{"formula": "UCuSr2O6", "sg": "I4/m, No. 87", "xc": "ML-HSE06", "largest atomic moment [μB]": 0.77}